Machine-learning estimates, not calculations

ML-predicted HSE run on cubic Y2O3 (Ia-3), Hf_Y–P_Y complex (remark: shallow levels aren't counted) finished: Ec − ε(2-/1-) = 0.63 eV
ML-HSE run on zinc-blende SiGe, H_Si–Sr_Ge complex, ordered alloy phase finished: pairing energy ((H_Si–Sr_Ge)¹⁻ from H_Si¹⁻ + Sr_Ge⁰, energy released on pairing) = 2.52 eV
ML-HSE run on alpha-quartz GeO2 (P3121), Sn on Ge's site next to Y on Ge's site (remark: shallow levels aren't counted) finished: ε(0/1+) − Ev = 1.31 eV
ML-predicted HSE run on diamond cubic Si (Fd-3m), Pt on Si's site next to interstitial N finished: pairing energy (neutral pair from neutral constituents, energy released on pairing) = 1.47 eV
ML-HSE run on c-BN, Cu_i–Ni_i complex finished: pairing energy ((Cu_i–Ni_i)¹⁺ from Cu_i¹⁺ + Ni_i⁰, energy released on pairing) = 0.82 eV
ML-HSE run on bixbyite In2O3, K_In–Mo_In complex finished: pairing energy ((K_In–Mo_In)¹⁺ from K_In²⁻ + Mo_In³⁺, energy released on pairing) = 2.47 eV
estimated HSE run on CaF2 (Fm-3m), Cd_Ca–Cl_i complex finished: pairing energy ((Cd_Ca–Cl_i)¹⁻ from Cd_Ca⁰ + Cl_i¹⁻, energy released on pairing) = 0.54 eV
estimated r²SCAN run on rhombohedral YOF (R-3m), migration of the tungsten interstitial, 4+ charge state finished: migration barrier = 2.26 eV
estimated HSE run on monoclinic HfO2, P_O–Si_Hf complex (remark: shallow levels aren't counted) finished: Ec − ε(3+/5+) = 3.79 eV
ML-estimated HSE run on tetragonal SrTiO3 (I4/mcm), Ag_Ti–V_O complex finished: pairing energy (Fermi level at the host's own trapped hole's level, energy released on pairing) = 0.51 eV
surrogate HSE run on ZrSiO4 (I41/amd), B on Si's site next to Si on Zr's site finished: pairing energy ((B_Si–Si_Zr)²⁺ from B_Si¹⁺ + Si_Zr¹⁺, energy released on pairing) = 0.86 eV
ML-predicted HSE run on wurtzite ZnO (P63mc), Al_Zn–S_O complex finished: pairing energy ((Al_Zn–S_O)¹⁺ from Al_Zn¹⁺ + S_O⁰, energy released on pairing) = -0.33 eV
ML-estimated HSE run on 4H-SiC (P63mc), Al on C's site next to B on Si's site finished: pairing energy ((Al_C–B_Si)²⁻ from Al_C¹⁻ + B_Si¹⁻, energy released on pairing) = 0.12 eV
ML-predicted HSE run on zinc-blende InP (F-43m), B_In–Mn_In complex finished: pairing energy (Fermi energy at mid-gap, energy released on pairing) = -0.01 eV
ML-r²SCAN run on diamond-cubic C (Fd-3m), migration of the arsenic interstitial, 1- charge state finished: migration barrier = 5.17 eV
ML-estimated r²SCAN run on wurtzite AlN (P63mc), migration of the manganese interstitial, 2+ charge state finished: migration barrier = 2.07 eV
ML-r²SCAN run on zinc-blende GaAs (F-43m), migration of the cobalt interstitial, neutral charge state finished: migration barrier = 0.34 eV
surrogate HSE run on quartz (SiO2) (P3221), C_O–Fe_Si complex finished: pairing energy ((C_O–Fe_Si)²⁻ from C_O¹⁻ + Fe_Si¹⁻, energy released on pairing) = -0.62 eV
ML-predicted HSE run on baddeleyite (ZrO2), Ba_Zr–Li_Zr complex (remark: shallow levels aren't counted) finished: ε(3-/1-) − Ev = 1.92 eV
ML-HSE run on anatase TiO2 (I41/amd), Mn on Ti's site next to a vacancy of Ti finished: pairing energy ((Mn_Ti–V_Ti)⁵⁻ from Mn_Ti¹⁻ + V_Ti⁴⁻, energy released on pairing) = -0.24 eV
surrogate HSE run on theta-Al2O3 (C2/m), Cu on Al's site next to a vacancy of O finished: pairing energy ((Cu_Al–V_O)²⁻ from Cu_Al²⁻ + V_O⁰, energy released on pairing) = 1.33 eV
surrogate r²SCAN run on Ge (Fd-3m), Hf migration by the interstitial mechanism, diamond-cubic, charge +1 finished: migration barrier = 1.77 eV
estimated HSE run on cubic BAs, Ca_B–F_As complex (remark: shallow levels aren't counted) finished: ε(0/1+) − Ev = 0.81 eV
ML-r²SCAN run on rhombohedral LiTaO3 (R3c), migration of the ruthenium interstitial, neutral charge state finished: migration barrier = 1.33 eV